Estimates, from a fitted model

# ML-estimated formation enthalpy [eV/at.]
Sr3LuFe9 intermetallic = 0.07
YHo3O6 (yttrium holmium oxide) = -3.93
Cr3PdN (chromium palladium nitride) = -0.33
lanthanum dodecaboride (LaB12) = -0.33
Cs6NbCd4Cl19 (cesium niobium cadmium chloride) = -1.83
Ga13Si9 (gallium silicide) (C2/c, no. 15) = -0.03
K4Te3O11 = -1.55
Li3DyCl6 (lithium dysprosium chloride) = -2.31